Machine-learning estimates, not calculations

estimated r2SCAN+rVV10 predicts that P63/mmc Ru(0001) on Fm-3m LaSe(100) has a work of separation of 2.3 J m⁻².

estimated r2SCAN+rVV10 gives Pnma TiSi(110) on Fm-3m SrO(100) (remark: this method failed a lab check: work of separation) a work of separation of 1.1 J m⁻².

estimated r2SCAN+rVV10 predicts that hexagonal WS2(0001) with a tetragonal HfH2(112) overlayer (remark: this method failed a lab check: work of separation) has a work of separation of 1 J m⁻².

estimated r2SCAN+rVV10 gives rhombohedral RbTbS2(10-14) with a monoclinic MoO2(10-1) overlayer (remark: this method failed a lab check: work of separation) a work of separation of 0.6 J m⁻².

estimated r2SCAN+rVV10 predicts that I4/mcm KInTe2(110) on Immm CsS(011) has a work of separation of 0.2 J m⁻².

estimated r2SCAN+rVV10 predicts that Cmcm TaB(001) on R-3m CdCN2(01-12) (remark: this method failed a lab check: work of separation) has a work of separation of 1.9 J m⁻².

estimated r2SCAN+rVV10 predicts that hcp Os(0001) with a hexagonal Pt2B(0001) overlayer has a work of separation of 4.3 J m⁻².

estimated r2SCAN+rVV10 gives Chevrel-phase Mo3Te4(10-11) with a fcc Pd(100) overlayer a work of separation of 2 J m⁻².

estimated r2SCAN+rVV10 predicts that Fm-3m Cu(111) on P213 CoSi(100) has a work of separation of 3.3 J m⁻².

estimated r2SCAN+rVV10 predicts that cubic GeTe(100) with a hexagonal perovskite Ba5Nb4O15(0001) overlayer has a work of separation of 0.4 J m⁻².

estimated r2SCAN+rVV10 predicts that Pnma BaCeO3(001) on Fm-3m Mg2Si(110) has a work of separation of 1.8 J m⁻².

estimated r2SCAN+rVV10 gives orthorhombic SrBi2Ta2O9(100) with a cubic C(100) overlayer a work of separation of 3.9 J m⁻².

estimated r2SCAN+rVV10 predicts that monoclinic Pt5Se4(001) with a D022 NbGa3(101) overlayer has a work of separation of 1.8 J m⁻².

estimated r2SCAN+rVV10 gives B2 VTc(110) with a tetragonal WB(112) overlayer a work of separation of 5.6 J m⁻².

estimated r2SCAN+rVV10 predicts that hexagonal Hf5Ge3(10-10) with a TaN(10-11) (P-62m) overlayer has a work of separation of 3.8 J m⁻².

estimated r2SCAN+rVV10 predicts that cubic Ir(111) with a cubic ZrB12(111) overlayer has a work of separation of 5.7 J m⁻².

estimated r2SCAN+rVV10 gives tetragonal LaOF(101) with a monoclinic Ir4Si5(001) overlayer (remark: this method failed a lab check: work of separation) a work of separation of 1.6 J m⁻².

estimated r2SCAN+rVV10 predicts that cubic Si(110) with a NaTl-type LiGa(111) overlayer (remark: this method failed a lab check: work of separation) has a work of separation of 1.7 J m⁻².

estimated r2SCAN+rVV10 predicts that tetragonal Co2B(101) with a hexagonal NiSb(10-10) overlayer has a work of separation of 2.1 J m⁻².

estimated r2SCAN+rVV10 gives rhombohedral SrCN2(01-12) with an orthorhombic CaZrO3(100) overlayer a work of separation of 1.3 J m⁻².

estimated r2SCAN+rVV10 gives tetragonal Ta4N5(001) with a monoclinic Nb2Se(001) overlayer a work of separation of 1.5 J m⁻².

estimated r2SCAN+rVV10 predicts that orthorhombic PtGe(011) with an orthorhombic NbB(111) overlayer has a work of separation of 3 J m⁻².

estimated r2SCAN+rVV10 predicts that P-4m2 HgCdTe2(100) [zincblende (110)] on Pnma LaScO3(100) has a work of separation of 0.5 J m⁻².

estimated r2SCAN+rVV10 gives monoclinic TaSe3(001) with a tetragonal NbAs(101) overlayer a work of separation of 1.3 J m⁻².

estimated r2SCAN+rVV10 predicts that zinc-blende ZnTe(100) with a hexagonal AlB2(10-11) overlayer (remark: this method failed a lab check: work of separation) has a work of separation of 0.7 J m⁻².

estimated r2SCAN+rVV10 gives Fm-3m NdTe(100) on R-3m PtCoO2(11-20) a work of separation of 2.6 J m⁻².

estimated r2SCAN+rVV10 predicts that TiO2(100) (P4_2/mnm) with a cubic BaSnO3(100) overlayer has a work of separation of 1.6 J m⁻².

estimated r2SCAN+rVV10 predicts that Fd-3m TiW(110) [bcc (110)] on P63/mmc Os(10-10) has a work of separation of 6.1 J m⁻².

estimated r2SCAN+rVV10 predicts that tetragonal W5Si3(100) with a rhombohedral Ni3Se2(10-11) overlayer has a work of separation of 1.9 J m⁻².

estimated r2SCAN+rVV10 predicts that YAlO3(010) (orthorhombic perovskite structure) with a Rh(111) overlayer (remark: this method failed a lab check: a work of adhesion's change between two substrates) has a work of separation of 2.3 J m⁻².

estimated r2SCAN+rVV10 predicts that Im-3m Na(110) on P63/mmc MoSe2(0001) (remark: this method failed a lab check: work of separation) has a work of separation of 0.8 J m⁻².

estimated r2SCAN+rVV10 predicts that pyrite-type PdSb2(110) with an orthorhombic Ni2Ge(001) overlayer has a work of separation of 3.3 J m⁻².